Estimates only: a machine-learned model predicted what each named method would give, and no value below is a calculation or measurement. Some random noise has been added.

Our surrogate hybrid DFT (HSE06) estimate of the pairing energy for neutral pair from neutral constituents (> 0 is attractive) for Mn on Si's site next to interstitial Pd in zinc-blende SiGe (F-43m, an ordered alloy) is 1.6 eV.
Evaluating the complex binding energy (positive means attraction) for neutral defects for Ga on Ge's site next to Sr on Ge's site in zinc-blende SiGe (F-43m, an ordered alloy) with surrogate hybrid DFT (HSE06) gives about 0.81 eV.
Modelling the vacancy-dopant cluster As3GaV in diamond cubic Si (Fd-3m) (remark: all defects neutral) with surrogate hybrid DFT (HSE06), one finds that the overall binding energy is 6.7 eV.
Modelling a Ru(i)-Ti(i) pair in Si with surrogate hybrid DFT (HSE06), one finds that the association energy (neutral defects, > 0 is attractive) is 0.8 eV.
Evaluating the pair binding energy (> 0 is attractive) for neutral pair from neutral constituents for the complex formed by palladium substituting for silicon and tungsten substituting for silicon in zinc blende SiGe (F-43m, atomically ordered alloy) with surrogate hybrid DFT (HSE06) gives about 0.40 eV.
Density functional theory with surrogate hybrid DFT (HSE06) puts the pair binding energy (positive if bound) for neutral defects for the (Ga<sub>Si</sub> + Zn<sub>i</sub>) complex in zinc blende GeSi (F-43m, ordered alloy) at about 1.9 eV.
The surrogate hybrid DFT (HSE06) result for the pairing energy (energy cost of separating the pair) for neutral pair from neutral constituents of Al on Ge's site next to interstitial Na in diamond-cubic Ge (Fd-3m) is about 1.3 eV.
Using surrogate hybrid DFT (HSE06), we find that the stepwise interstitial binding energy for a vacancy decorated with two N on adjacent substitutional sites in Si after capturing tantalum at an interstitial site (remark: all defects neutral) is 2.4 eV.
For Cd_Si-Pt_i in Si-I, we find the surrogate hybrid DFT (HSE06) binding energy (positive if they attract) (between neutral defects) to be 2.0 eV.
In the surrogate hybrid DFT (HSE06) description of the manganese interstitial attached to a vacancy whose nearest neighbours include four As in Ge, the neutral-interstitial binding energy is 2.79 eV.
Our surrogate hybrid DFT (HSE06) estimate of the binding energy (positive = bound) for neutral pair from neutral constituents for the Ru interstitial complexed with Sc on a lattice site in Si (silicon) is 2.4 eV.
